At the ML-r2SCAN with HSE06's shift level, a-HfScOx (Hf:Sc = 68:32) (remark: a learned potential made the glass; this method failed a lab check) shows a predicted E_Tauc of 5.45 eV.

According to ML-r2SCAN with HSE06's shift, amorphous Ga39As12Sb4Se45 (remark: a learned potential made the glass; this method failed a lab check) has a predicted E_Tauc of 1.33 eV.

According to ML-r2SCAN with HSE06's shift, a-Hf-Zr-Si-O (cation ratio Hf:Zr:Si = 81:10:9) (remark: a learned potential made the glass; this method failed a lab check) has a predicted E_Tauc of 5.46 eV.

According to ML-r2SCAN with HSE06's shift, amorphous Zr72Al28 oxide (remark: a learned potential made the glass; this method failed a lab check) has a predicted E_Tauc of 5.22 eV.

At the ML-r2SCAN with HSE06's shift level, a-ZrPOx (Zr:P = 71:29) (remark: a learned potential made the glass; this method failed a lab check) shows a predicted E_Tauc of 5.33 eV.

According to ML-r2SCAN with HSE06's shift, amorphous Ni82Al10Mg8 oxide (remark: a learned potential made the glass; this method failed a lab check) has a predicted E_Tauc of 4.03 eV.

At the ML-r2SCAN with HSE06's shift level, a-NbSiOx (Nb:Si = 56:44) (remark: a learned potential made the glass; this method failed a lab check) shows a predicted E_Tauc of 4.48 eV.

At the ML-r2SCAN with HSE06's shift level, a-In–La–Te (54 at.% In, 5 at.% La and 41 at.% Te) (remark: a learned potential made the glass; this method failed a lab check) shows a predicted E_Tauc of 0.58 eV.

According to ML-r2SCAN with HSE06's shift, amorphous Nb63La23Ta14 oxide (remark: a learned potential made the glass; this method failed a lab check) has a predicted E_Tauc of 4.38 eV.

At the ML-r2SCAN with HSE06's shift level, a-TaLuAlOx (Ta:Lu:Al = 52:36:12) (remark: a learned potential made the glass; this method failed a lab check) shows a predicted E_Tauc of 4.90 eV.

At the ML-r2SCAN with HSE06's shift level, a-Li-Si-O-N (cation ratio Li:Si = 51:49, N/(N+O) = 0.08) (remark: a learned potential made the glass; this method failed a lab check) shows a predicted E_Tauc of 6.09 eV.

At the ML-r2SCAN with HSE06's shift level, amorphous aluminum zirconium niobium oxide (Zr/(Al+Zr+Nb) = 0.16, Nb/(Al+Zr+Nb) = 0.03) (remark: a learned potential made the glass; this method failed a lab check) shows a predicted E_Tauc of 4.90 eV.